ML-r²SCAN with HSE06 band edges gives a film of NbZn3 on ZnS(110) (remark: this method failed a lab check) an Ec − EF at the interface of 1.49 eV. ML-r²SCAN with HSE06 band edges gives VNi2Ga on AlGaN2(0001) (remark: this method failed a lab check) an Ec − EF at the interface of 1.50 eV. ML-r²SCAN with HSE06 band edges gives a film of Mo3Ga on AlSb(001) (remark: this method failed a lab check) an Ec − EF at the interface of 1.02 eV. ML-r²SCAN with HSE06 band edges gives a film of V3B2 on O-terminated diamond(100) (remark: this method failed a lab check) an Ec − EF at the interface of 3.18 eV. ML-r²SCAN with HSE06 band edges predicts that a film of VZn3 on GaN(000-1) (remark: this method failed a lab check) has an Ec − EF at the interface of 1.64 eV. ML-r²SCAN with HSE06 band edges predicts that a film of CoGa3 on GaAs(110) (remark: this method failed a lab check) has an Ec − EF at the interface of 0.69 eV. ML-r²SCAN with HSE06 band edges predicts that Zr3Au on Si(001) (remark: this method failed a lab check) has an Ec − EF at the interface of 0.23 eV. ML-r²SCAN with HSE06 band edges predicts that a film of Co on diamond(110) (remark: this method failed a lab check) has an Ec − EF at the interface of 4.28 eV. ML-r²SCAN with HSE06 band edges predicts that a film of VCoSi on AlGaN2(0001) (remark: this method failed a lab check) has an Ec − EF at the interface of 1.27 eV. ML-r²SCAN with HSE06 band edges gives HfGa2 on Ge(110) (remark: this method failed a lab check) an Ec − EF at the interface of 0.44 eV. ML-r²SCAN with HSE06 band edges predicts that a film of Mg2La on c-BN(110) (remark: this method failed a lab check) has an Ec − EF at the interface of 2.54 eV. ML-r²SCAN with HSE06 band edges gives a film of VP4 on H-terminated diamond(111) (remark: this method failed a lab check) an Ec − EF at the interface of 4.83 eV. ML-r²SCAN with HSE06 band edges predicts that a film of GdSi on GaN(0001) (remark: this method failed a lab check; 4f levels left out) has an Ec − EF at the interface of 0.49 eV. ML-r²SCAN with HSE06 band edges predicts that a film of Ni on Ge(100) (remark: this method failed a lab check) has an Ec − EF at the interface of 0.59 eV. ML-r²SCAN with HSE06 band edges predicts that a film of YH2 on CdTe(001) (remark: this method failed a lab check) has an Ec − EF at the interface of 0.03 eV. ML-r²SCAN with HSE06 band edges predicts that AuGa on Si(111) (remark: this method failed a lab check) has an Ec − EF at the interface of 0.74 eV. ML-r²SCAN with HSE06 band edges gives a film of HfSi2 on GaN(000-1) (remark: this method failed a lab check) an Ec − EF at the interface of 0.90 eV. ML-r²SCAN with HSE06 band edges predicts that PdZn on Ge(001) (remark: this method failed a lab check) has an Ec − EF at the interface of 0.58 eV. ML-r²SCAN with HSE06 band edges gives a film of VIr on Cd2SeTe(001) (remark: this method failed a lab check) an Ec − EF at the interface of 0.15 eV. ML-r²SCAN with HSE06 band edges gives a film of ZrNi on CdS(000-1) (remark: this method failed a lab check) an Ec − EF at the interface of 0.29 eV. ML-r²SCAN with HSE06 band edges predicts that Ir2Si on AlGaN2(0001) (remark: this method failed a lab check) has an Ec − EF at the interface of 2.06 eV. ML-r²SCAN with HSE06 band edges predicts that TaMoN on Si(001), with segregated Hf (remark: this method failed a lab check) has an Ec − EF at the interface of 0.42 eV. ML-r²SCAN with HSE06 band edges predicts that a film of Ca3Au on GaSb(100) (remark: this method failed a lab check) has an Ec − EF at the interface of -0.02 eV. ML-r²SCAN with HSE06 band edges gives Pd2Si on diamond(001) (remark: this method failed a lab check) an Ec − EF at the interface of 4.54 eV. ML-r²SCAN with HSE06 band edges predicts that a film of AuIn2 on InP(100) (remark: this method failed a lab check) has an Ec − EF at the interface of 0.46 eV. ML-r²SCAN with HSE06 band edges predicts that a film of LaGe on AlGaSb2(001) (remark: this method failed a lab check) has an Ec − EF at the interface of 0.16 eV. ML-r²SCAN with HSE06 band edges predicts that a film of ScRu on In2AsP(001) (remark: this method failed a lab check) has an Ec − EF at the interface of -0.24 eV. ML-r²SCAN with HSE06 band edges predicts that ErPt2 on GaN(0001) (remark: this method failed a lab check; 4f levels left out) has an Ec − EF at the interface of 1.38 eV. ML-r²SCAN with HSE06 band edges gives a film of YRh2 on AlGaN2(000-1) (remark: this method failed a lab check) an Ec − EF at the interface of 1.13 eV. ML-r²SCAN with HSE06 band edges predicts that a film of AgZn on InAs(100) (remark: this method failed a lab check) has an Ec − EF at the interface of -0.34 eV. ML-r²SCAN with HSE06 band edges gives Ta5Si3 on CdSe(0001) (remark: this method failed a lab check) an Ec − EF at the interface of -0.44 eV. ML-r²SCAN with HSE06 band edges predicts that a film of PdCu on InAlAs2(110) (remark: this method failed a lab check) has an Ec − EF at the interface of 0.59 eV.